According to ML-DFT-r2SCAN, GeO5Sc2 (Pnnm) has an effective mass of a hole (m*h) of 2.9 mₑ.

At the ML-r²SCAN+rVV10 level, the (111) surface of Cs3Ge3HSe9O2 (Pn-3) shows an ionization energy of 4.8 eV.

At the ML model of the study of adsorption in HSE06 (starting from r²SCAN's structures) level, the (11-20) face of Ba3LiO6Ta (R-3c) shows a ΔE_H* (HSE06) of 0.4 eV.

At the ML-DFT-r2SCAN level, amorphous Si42Mg30La21Ta7 oxide (remark: a learned potential made the glass) shows an energy of formation per atom of -3.1 eV/atom.

At the ML-DFT-r2SCAN level, amorphous TaMgOxNy (Ta:Mg = 88:12, O:N = 83:17) (remark: a learned potential made the glass) shows a static relative permittivity εr of 21.

At the ML-r²SCAN+rVV10 level, amorphous Ta43Ge35Nb22 oxide (remark: a learned potential made the glass) shows a material density of 5.5 g/cm3.

According to ML-RPBE, the (011) face of Gd2Mn2O7 (Ima2) has a N adsorption energy (RPBE) of 1.5 eV.

At the ML-HSE06+SOC level, Si0.59375Ge0.40625/GaAs0.6875P0.3125 on GaAs(001) (remark: this method failed a lab check) shows a hole barrier from Si0.59375Ge0.40625 into GaAs0.6875P0.3125 of 0.2 eV.

According to an ML model of a learned potential, amorphous SiLaYOxNy (Si:La:Y = 88:9:3, O:N = 73:27) has a mass density ρm of 3.0 g/cm3.

According to an ML model of the study of a defect (r²SCAN+rVV10, against HSE06's band edges), interstitial Pt (Pt_i) in CaHfTe6Y2 (C2/m) (remark: further charges may be stable) has a defect formation energy at mid-gap under the most favorable growth conditions of 1.3 eV.

According to ML-DD-RSH-CAM, a Hf antisite on the N site (HfN) in HfN2Ra (Cmce) (remark: further charges may be stable) has a (1+/0) defect level above the top of the valence band of 2.0 eV.

According to ML-r²SCAN+rVV10 with HSE06 band edges, Fddd TiGe2(111) on P21/m TiS3(001) (remark: this method failed a lab check) has a barrier height ΦBn of 0.2 eV.

At the ML-DFT-r2SCAN level, AuTi2V (P42/mmc) shows an estimated E_gap of 0.0 eV.

At the ML-DFT-r2SCAN level, the (211) surface of Zn2CeS4 (I-4) shows an E_surf of 0.5 J/m2.

At the ML-DFT-r2SCAN level, BaNiRhSn2 (I-4m2) (remark: without LO-TO splitting) shows a highest Γ-point phonon frequency of 197 1/cm.

According to ML-r²SCAN+rVV10 with HSE06 band edges, the trigonal SrMg2N2(0001)/rhombohedral KErS2(0001) heterojunction (remark: 4f levels left out) has a hole barrier from SrMg2N2 into KErS2 of -0.8 eV.

According to ML-DFT-r2SCAN, Ga2Hf2Ta (P4/mbm) has an electron-phonon resistivity at 300 K of 44 μΩ cm.

According to ML-HSE06+SOC, the Si1−xGex (x = 0.53125)/Si1−xGex (x = 0.21875) interface (substrate: Si(001)) (remark: this method failed a lab check) has a hole barrier from Si0.46875Ge0.53125 into Si0.78125Ge0.21875 of 0.3 eV.

At the ML model of a dielectric-dependent hybrid+SOC level, the β-Al1.25In0.5Ga0.25O3/β-Al0.25In0.25Ga1.5O3 interface (substrate: β-Ga2O3(010)) (remark: this method failed a lab check) shows a hole barrier from β-Al1.25In0.5Ga0.25O3 into β-Al0.25In0.25Ga1.5O3 of -0.2 eV.

According to ML-r²SCAN with HSE06's shift, amorphous Nb95W5 oxide (remark: a learned potential made the glass; this method failed a lab check) has an estimated Tauc-plot optical bandgap of 4.1 eV.

According to ML-r²SCAN+rVV10, cubic Cu3NbSe4(110) on top of monoclinic SrBi2O4(100) (remark: this method failed a lab check) has a separation work of 0.5 J/m2.

At the ML-r²SCAN+rVV10 level, CsZnAuS2 (Cmme) shows a ΔHf of -0.9 eV/atom.

At the ML-r²SCAN+rVV10 with HSE06 band edges level, a P vacancy (VP) in gallium monophosphide (GaP) (P63mc) (growth conditions giving the lowest defect formation energy) (remark: further charges may be stable) shows an energy of defect formation with the Fermi level at the gap centre of 2.8 eV.

At the ML-r²SCAN with hybrid band edges level, the Sc0.6Ta0.4O1.16N0.5/4H-SiC heterojunction (remark: a learned potential made the glass; this method failed a lab check) shows a conduction band offset (Sc0.6Ta0.4O1.16N0.5 minus 4H-SiC) of -0.2 eV.